Rough figures, taken from calculations and perturbed at random.

Modelling interstitial hydrogen in cubic CaF2 with approximate PBE0, one finds that the metastable trap level Et − Ev (+1/0) is about 7.0 eV.
Within approximate DFT-r2SCAN, the metastable trap level Et − Ev (+2/+1) for nitrogen replacing oxygen next to aluminum replacing silicon in O4SiZr (I4_1/amd) (remark: the host may rearrange around Al_Si–N_O(+2)) comes to about 1.77 eV.
The metastable trap level Et − Ev (−2/−3) that approximate DFT-HSE06 assigns to a silicon vacancy defect next to hafnium replacing silicon in low quartz (O2Si) (remark: Hf_Si–v_Si can rearrange into a lower defect) is about 5.9 eV.
With approximate DFT-r2SCAN, the metastable trap level Et − Ev (−1/−2) for C on Al's site next to Ge on Al's site in alpha-Al2O3 (R-3c) (remark: C_Al–Ge_Al(-2) has rearranged away from the named sites; the host may rearrange around C_Al–Ge_Al(-2)) is 4.05 eV.
Modelling an oxygen vacancy defect next to an oxygen vacancy defect in β-Ga2O3 with approximate DFT-HSE06, one finds that the metastable trap level Et − Ev (+1/0) is 2.25 eV.
Going by approximate DFT-r2SCAN, the metastable trap level Et − Ev (−1/−2) for an arsenic vacancy defect next to oxygen replacing arsenic in AsGa (remark: O_As–v_As(-2) can rearrange into a lower defect; the host may rearrange around O_As–v_As(-2); O_As–v_As can rearrange into a lower defect) should be about 1.0 eV.
As for an oxygen vacancy defect next to carbon replacing oxygen in ferroelectric orthorhombic HfO2 (remark: C_O–v_O(+4) may not be converged), the metastable trap level Et − Ev (+5/+4) with approximate DFT-HSE06 comes out at about 2.38 eV.
For La on Hf's site next to Mg on Hf's site in monoclinic HfO2 (P21/c) (remark: the host may rearrange around La_Hf–Mg_Hf(-1)), the metastable trap level Et − Ev (−1/−2) at the approximate DFT-r2SCAN level of theory is 1.56 eV.
Our approximate DFT-HSE06 estimate of the metastable trap level Et − Ev (0/−1) for an oxygen vacancy defect next to yttrium replacing hafnium in hafnon (HfO4Si) is 3.73 eV.
Here the metastable trap level Et − Ev (+1/0) for O vacancy in θ-Al2O3 (C2/m) is given by approximate DFT-HSE06 as 2.76 eV.
For lutetium replacing hafnium next to barium replacing hafnium in monoclinic HfO2 (P2_1/c), the approximate PBE0 metastable trap level Et − Ev (−2/−3) is 2.56 eV.
Entry for an oxygen vacancy defect next to germanium replacing lanthanum in hexagonal La2O3: approximate DFT-HSE06 metastable trap level Et − Ev (0/−1) = 4.0 eV.
The approximate DFT-r2SCAN prediction for the metastable trap level Et − Ev (0/−1) of interstitial hydrogen next to a titanium vacancy defect in anatase O2Ti (I4_1/amd) (remark: the host may rearrange around v_Ti–H_i(0)) is 1.34 eV.
The approximate DFT-r2SCAN metastable trap level Et − Ev (0/−1) for zinc replacing indium next to nitrogen replacing oxygen in bixbyite In2O3 (Ia-3) is 1.09 eV.
Approximate DFT-HSE06 puts the metastable trap level Et − Ev (+2/+1) for zirconium replacing lanthanum next to nitrogen replacing oxygen in hexagonal La2O3 (P-3m1) at 2.5 eV.
Method: approximate DFT-HSE06; property: metastable trap level Et − Ev (+1/0); structure: C on N's site next to In on Ga's site in wurtzite GaN (P63mc); value: about 0.5 eV.
The approximate DFT-HSE06 result for the metastable trap level Et − Ev (−1/−2) of Nb on Ti's site next to a vacancy of Ti in rutile TiO2 (P42/mnm) (remark: sensitive to the host's soft mode) is 1.55 eV.
